| Formula | Space group | Case | Theory | Remark | Result |
|---|---|---|---|---|---|
| Ge8BAs7 | Ccc2 | Ge migration by the interstitial mechanism, charge: 3, path: the easiest | ML-r²SCAN on a learned potential's paths | - | migration barrier 0.5 eV |
| Zn<sub>4</sub>Ir<sub>3</sub>Os<sub>5</sub>WAl<sub>3</sub> | R3m | - | ML-r²SCAN | - | formation energy -0.3 eV per atom |
| largely disordered IrCo/a-HfO<sub>2</sub> gate stack | - | - | ML-r²SCAN | a learned potential made the glass | unrelaxed work of separation 2.0 J/m² |
| Nb<sub>3</sub>Rh deposited on SiGe(100) | - | - | ML-r²SCAN with HSE06 band edges | this method failed a lab check | electron barrier 0.6 eV |
| ScZn<sub>2</sub>LiS<sub>4</sub> | P-3m1 | - | ML-r²SCAN+rVV10 | - | estimated band gap 1.8 eV |
| VNb<sub>5</sub>O<sub>15</sub> | Cc | Nb<sub>V</sub> defect | ML-HSE | further charges may be stable | transition level above valence band (+1/0) 0.9 eV |
| monolayer WSe2 on PtTe | - | - | ML-r²SCAN+rVV10 with HSE06 band edges | this method failed a lab check | electron barrier 1.3 eV |
| In<sub>0.9375</sub>Al<sub>0.0625</sub>P/In<sub>0.4375</sub>Al<sub>0.3125</sub>Ga<sub>0.25</sub>As<sub>0.0625</sub>Sb<sub>0.9375</sub>, pseudomorphic on GaAs(110) | - | - | ML-HSE06+SOC | this method failed a lab check | hole barrier from the first layer into the second -1.4 eV |